The (11-22) surface of LaMgAg (P-62m) was studied in ML-r2SCAN meta-GGA, where its E<sub>vac</sub> − E<sub>F</sub> equals 3.2 eV. Within ML-r2SCAN meta-GGA, the (1 0 1) CoTa<sub>5</sub>SiC surface (P4mm) is found to have an E<sub>vac</sub> − E<sub>F</sub> of 4.1 eV. Within ML-r2SCAN meta-GGA, the (2-1-16) Ta<sub>5</sub>Y<sub>6</sub> surface (R-3) is found to have an E<sub>vac</sub> − E<sub>F</sub> of 3.1 eV. the (1 1 -2) Rh<sub>3</sub>Y<sub>2</sub>Ge<sub>5</sub> surface (C2/c) was studied in ML-r2SCAN meta-GGA, where its E<sub>vac</sub> − E<sub>F</sub> equals 4.2 eV.